Surrogate-model predictions

PdHg (110) grown on YCuS2 (001)
functional: ML-r2SCAN+rVV10
remark: this method failed a lab check: work of separation
work of separation: 0.82 J/m²

Zn (0001) grown on TiW (100) [bcc (100)]
functional: ML-r2SCAN+rVV10
work of separation: 3.03 J/m²

P63/mmc Cr2AlC(0001) on P6/mmm YCo5(0001)
functional: ML-r2SCAN+rVV10
work of separation: 5.31 J/m²

ScB2 (10-11) grown on MgH2 (110)
functional: ML-r2SCAN+rVV10
remark: this method failed a lab check: work of separation
work of separation: 1.6 J/m²

Ti (10-10) grown on Ni3Sn4 (100)
functional: ML-r2SCAN+rVV10
work of separation: 3.88 J/m²

Pd3B (001) grown on TiSi2 (021) [Cmcm]
functional: ML-r2SCAN+rVV10
work of separation: 3.32 J/m²

Sr (001)/RuO2 (110)
functional: ML-r2SCAN+rVV10
remark: this method has passed no lab check, and failed one on pairs that react
work of separation: 3.22 J/m²

P4/mmm TiAlN2(001) [rock salt (100)] on R-3m B6P(10-11)
functional: ML-r2SCAN+rVV10
remark: this method failed a lab check: work of separation
work of separation: 2.37 J/m²

AlB2 (10-11) grown on SrMg (110)
functional: ML-r2SCAN+rVV10
work of separation: 1.75 J/m²

Fe2B (211) grown on TiSi2 (021) [Cmcm]
functional: ML-r2SCAN+rVV10
work of separation: 3.56 J/m²

Rh (110) grown on NaInS2 (10-14)
functional: ML-r2SCAN+rVV10
remark: this method failed a lab check: work of separation
work of separation: 2 J/m²

Ni (100) grown on LaOBr (001)
functional: ML-r2SCAN+rVV10
remark: this method failed a lab check: work of separation
work of separation: 0.69 J/m²

Nb3B4 (001) grown on hexagonal CdSe (11-20)
functional: ML-r2SCAN+rVV10
remark: this method failed a lab check: work of separation
work of separation: 2 J/m²

Nb3Si2 (100) grown on Nb2O5 (001)
functional: ML-r2SCAN+rVV10
remark: this method failed a lab check: work of separation
work of separation: 2.32 J/m²

MgRh2O4 (100) grown on ZnTe (100)
functional: ML-r2SCAN+rVV10
work of separation: 2.35 J/m²

PtO2 (010) grown on Ge (110)
functional: ML-r2SCAN+rVV10
work of separation: 3.07 J/m²

K (110)/MoN (10−11)
functional: ML-r2SCAN+rVV10
remark: this method has passed no lab check, and failed one on pairs that react
work of separation: 1.09 J/m²

PaAs2 (001) grown on Al (111)
functional: ML-r2SCAN+rVV10
work of separation: 1.29 J/m²

SbI3 (0001) grown on hexagonal BN (0001)
functional: ML-r2SCAN+rVV10
work of separation: 0.26 J/m²

CuPd (110)/SrVO3 (110)
functional: ML-r2SCAN+rVV10
remark: this method has passed no lab check, and failed one on pairs that react
work of separation: 1.29 J/m²

Nb2Se (001) grown on tetragonal HfO2 (001)
functional: ML-r2SCAN+rVV10
remark: this method failed a lab check: work of separation
work of separation: 1.14 J/m²

Fm-3m YB12(111) on P3112 V6C5(0001)
functional: ML-r2SCAN+rVV10
work of separation: 5.64 J/m²

CuPd (110)/Y2Si2O7 (110)
functional: ML-r2SCAN+rVV10
remark: this method failed a lab check: a work of adhesion's change between two substrates
work of separation: 1.08 J/m²

Pt2Ge3 (100) grown on NaHoS2 (0001)
functional: ML-r2SCAN+rVV10
remark: this method failed a lab check: work of separation
work of separation: 0.82 J/m²

P6/mmm YGa2(11-20) on P-3m1 Ge2Sb2Te5(0001)
functional: ML-r2SCAN+rVV10
remark: this method failed a lab check: work of separation
work of separation: 0.99 J/m²

Sn (100) grown on Ag2SO4 (011)
functional: ML-r2SCAN+rVV10
remark: this method failed a lab check: work of separation
work of separation: 0.89 J/m²

Ru (0001) grown on SrO (100)
functional: ML-r2SCAN+rVV10
remark: this method failed a lab check: work of separation
work of separation: 0.9 J/m²

PbTe (111) grown on Li2S (111)
functional: ML-r2SCAN+rVV10
work of separation: 0.3 J/m²

Zr (0001) grown on ZrTe (11-20)
functional: ML-r2SCAN+rVV10
work of separation: 2.36 J/m²

NbRuSb (110) grown on KCl (100)
functional: ML-r2SCAN+rVV10
work of separation: 0.52 J/m²

Pm-3m LaCd(111) on P63/mmc Ta3AlC2(0001)
functional: ML-r2SCAN+rVV10
work of separation: 2.86 J/m²

Pm-3m RuAl(111) on R-3m GeSb2Te4(0001)
functional: ML-r2SCAN+rVV10
remark: this method failed a lab check: work of separation
work of separation: 2.72 J/m²